Estimated by a model fitted to DFT

ML-estimated r²SCAN+rVV10 predicts that hexagonal Pt₂B(0001) on hexagonal MnAs(101̄0) has an interfacial work of separation of 2.23 J/m^2.
ML-estimated r²SCAN+rVV10 gives tetragonal V₃S(110) on cubic Ba₃SnO(111) an interfacial work of separation of 1.7 J/m^2.
ML-estimated r²SCAN+rVV10 predicts that Pbcn FeAl3Si2(110) on P63/mcm Y5Ge3(10-10) has an interfacial work of separation of 2.5 J/m^2.
ML-estimated r²SCAN+rVV10 gives Zn(0001)/LaInO₃(010) (remark: this method failed a lab check: a work of adhesion's change between two substrates) an interfacial work of separation of 1.75 J/m^2.
ML-estimated r²SCAN+rVV10 predicts that cubic LaMg₂(100) on tetragonal NbPd₃(001) has an interfacial work of separation of 2.95 J/m^2.
ML-estimated r²SCAN+rVV10 predicts that Fm-3m ZrC(100) on Pm-3n Mo3Ga(100) has an interfacial work of separation of 2.74 J/m^2.
ML-estimated r²SCAN+rVV10 gives tetragonal WSi₂(110) on rhombohedral KErS₂(101̄4) (remark: this method failed a lab check: work of separation) an interfacial work of separation of 1.06 J/m^2.
ML-estimated r²SCAN+rVV10 predicts that F-43m ZnS(110) on P-3m1 SnS2(0001) has an interfacial work of separation of 0.17 J/m^2.
ML-estimated r²SCAN+rVV10 gives Fdd2 Y3Ge5(001) on R-3m CuInO2(11-20) (remark: this method failed a lab check: work of separation) an interfacial work of separation of 1.46 J/m^2.
ML-estimated r²SCAN+rVV10 gives orthorhombic SrIn₂O₄(001) on cubic CaO(100) an interfacial work of separation of 1.35 J/m^2.
ML-estimated r²SCAN+rVV10 predicts that P-6m2 MoC(10-11) on Fm-3m Au(110) has an interfacial work of separation of 2.76 J/m^2.
ML-estimated r²SCAN+rVV10 predicts that Tl(0001)/CaMoO₄(112) (remark: this method failed a lab check: a work of adhesion's change between two substrates) has an interfacial work of separation of 0.43 J/m^2.
ML-estimated r²SCAN+rVV10 predicts that cubic NdSb(100) on hexagonal AlTi₄N₃(0001) has an interfacial work of separation of 2.37 J/m^2.
ML-estimated r²SCAN+rVV10 predicts that P6/mmm LaCu2(10-10) on F-43m GaAs(110) (remark: this method failed a lab check: work of separation) has an interfacial work of separation of 1.9 J/m^2.
ML-estimated r²SCAN+rVV10 gives Im-3m Mo(100) on P63/mcm Hf5Al3N(10-10) an interfacial work of separation of 4.4 J/m^2.
ML-estimated r²SCAN+rVV10 gives trigonal HfTe₂(0001) on cubic LaZn(111) an interfacial work of separation of 1.2 J/m^2.